These calculated values have been blurred a little, so none is exact

Task: estimate the approximate HSE06 hybrid DFT result for interstitial ruthenium diffusion in SnO₂ (P4₂/mnm) (rutile, charge state +2) (remark: At the highest saddle the closed shell isn't the lowest electronic state; If the spin changes on the way, to 2 unpaired electrons, the barrier in r2SCAN could be as low as 1.88 eV).
Answer: barrier to long-range migration in three dimensions 2.22 eV

Task: estimate the approximate HSE06 hybrid DFT result for the complex formed by scandium incorporated on the magnesium sublattice and titanium incorporated on the magnesium sublattice in MgO (Fm3̄m).
Answer: charge-state transition level (3+/2+) referenced to the VBM 2.85 eV

Q: What does approximate HSE06 hybrid DFT give for the complex formed by nitrogen incorporated on the oxygen sublattice and interstitial hydrogen in α-quartz SiO₂ (remark: N_O–H_i(-2) is lower with its parts further apart)?
A: The charge-state transition level (0/2-) referenced to the VBM is 7.98 eV.

Task: estimate the approximate HSE06 hybrid DFT result for the complex formed by zinc incorporated on the aluminum sublattice and zinc incorporated on the aluminum sublattice in wurtzite AlN.
Answer: complex binding energy for Zn(Al)⁻ + Zn(Al)⁻ → (Zn(Al)–Zn(Al))²⁻ (energy released on pairing) -0.4 eV

Q: What does approximate HSE06 hybrid DFT give for the complex formed by beryllium incorporated on the gallium sublattice and a missing indium atom in CuAu-I ordered In₀.₅Ga₀.₅As (ordered alloy) (remark: Be_Ga–v_In(0) can rearrange into a lower defect; the host may rearrange around Be_Ga–v_In(0); Be_Ga–v_In can rearrange into a lower defect)?
A: The charge-state transition level (0/2-) referenced to the VBM is 0.46 eV.

Task: estimate the approximate HSE06 hybrid DFT result for migration of the Ga(Y)–v(Y) pair in YOF (R3̄m) (rhombohedral, charge state -3).
Answer: migration energy in the (0 0 1) plane 3.42 eV

Q: What does approximate r2SCAN meta-GGA give for Nb migration by the vacancy mechanism in Ir (Fm-3m) (fcc, on Ir's site, paired with a vacancy of Ir)?
A: The barrier to long-range migration in three dimensions is 2.63 eV.

Q: What does approximate HSE06 hybrid DFT give for Ca on Hf's site next to La on Hf's site in monoclinic HfO2 (P21/c) (remark: the host may rearrange around Ca_Hf–La_Hf(0); the host may rearrange around Ca_Hf(0))?
A: The complex binding energy for Ca(Hf)⁰ + La(Hf)⁰ → (Ca(Hf)–La(Hf))⁰ (energy released on pairing) is 0.96 eV.

Task: estimate the approximate HSE06 hybrid DFT result for the complex formed by zirconium incorporated on the yttrium sublattice and interstitial hydrogen in bixbyite Y₂O₃.
Answer: charge-state transition level (2+/0) referenced to the VBM 3.25 eV

Task: estimate the approximate HSE06 hybrid DFT result for the complex formed by phosphorus incorporated on the silicon sublattice and phosphorus incorporated on the silicon sublattice in sinoite (Si₂N₂O).
Answer: complex binding energy for neutral defects (energy released on pairing) 3.34 eV

Q: What does approximate HSE06 hybrid DFT give for the complex formed by germanium on a lattice site and magnesium on a lattice site in C (Fd3̄m)?
A: The complex binding energy for neutral defects (energy released on pairing) is 2.39 eV.

Q: What does approximate HSE06 hybrid DFT give for the complex formed by molybdenum incorporated on the indium sublattice and nitrogen incorporated on the oxygen sublattice in bixbyite In₂O₃ (remark: the host may rearrange around Mo_In–N_O(+7); Mo_In–N_O(+7) may not be converged; the host may rearrange around Mo_In–N_O(+4))?
A: The charge-state transition level (7+/4+) under the CBM is 2.85 eV.

Task: estimate the approximate HSE06 hybrid DFT result for titanium incorporated on the silicon sublattice in β-Si₃N₄ (P6₃/m).
Answer: charge-state transition level (0/-) referenced to the VBM 3.51 eV

Q: What does approximate HSE06 hybrid DFT give for N on O's site next to W on Hf's site in HfZrO4 (Pc) (an ordered alloy) (remark: some electrons of N_O–W_Hf(-4) may be the host's own; some electrons of W_Hf(-3) may be the host's own; a level of N_O–W_Hf may be missing)?
A: The complex binding energy for N(O)⁻ + W(Hf)³⁻ → (N(O)–W(Hf))⁴⁻ (energy released on pairing) is 0.14 eV.

Q: What does approximate HSE06 hybrid DFT give for the complex formed by nitrogen incorporated on the arsenic sublattice and interstitial hydrogen in zinc-blende GaAs?
A: The complex binding energy for N(As)⁰ + Hᵢ⁺ + e⁻ → (N(As)–Hᵢ)⁰ (energy released on pairing) is 1.96 eV.

Q: What does approximate HSE06 hybrid DFT give for the complex formed by boron incorporated on the gallium sublattice and a missing gallium atom in wurtzite GaN (P6₃mc) (remark: B_Ga–v_Ga can rearrange into a lower defect)?
A: The complex binding energy for B(Ga)⁰ + v(Ga)²⁻ → (B(Ga)–v(Ga))²⁻ (energy released on pairing) is 0.3 eV.